Properties predicted by machine learning for materials that may not exist.

[ML-r²SCAN] Y2ZrGa3Al4 (P-4m2): intraband plasma frequency = 3.55 eV
[ML-r²SCAN] Ti2Mn3B (R-3m): intraband plasma frequency = 2.90 eV
[ML-r²SCAN] YScMg₃ (Imma): intraband plasma frequency = 3.02 eV
[ML-r²SCAN] CaBi2F11 (Ibam): intraband plasma frequency = 1.34 eV
[ML-r²SCAN] Ca3Cu2Sn3 (C2/m): intraband plasma frequency = 3.87 eV
[ML-r²SCAN] Ti2Zn2Ag7 (C2/m): intraband plasma frequency = 3.18 eV
[ML-r²SCAN] Mg4InGa7Cu2Ni2 (Amm2): intraband plasma frequency = 5.39 eV
[ML-r²SCAN] Ag₂Au₃Zn₂ (C2/m): intraband plasma frequency = 7.62 eV
[ML-r²SCAN] Gd2Li4Zn2C (I4/mmm): intraband plasma frequency = 3.29 eV
[ML-r²SCAN] Ti₄Nb₄Pt (Fmmm): intraband plasma frequency = 3.63 eV
[ML-r²SCAN] Ag4Zn5 (I-42d): intraband plasma frequency = 7.14 eV
[ML-r²SCAN] Sc3LuC2Te2 (P3m1): intraband plasma frequency = 2.31 eV
[ML-r²SCAN] Sr₃CaLaGe₃ (P4mm): intraband plasma frequency = 1.63 eV
[ML-r²SCAN] Sr₅Zr₁₀Ti₃Rh₂ (R-3m): intraband plasma frequency = 1.95 eV
[ML-r²SCAN] TbAl₈Si₂C₂ (P6₃/m): intraband plasma frequency = 3.89 eV
[ML-r²SCAN] TmCoSn (Pnma): intraband plasma frequency = 1.57 eV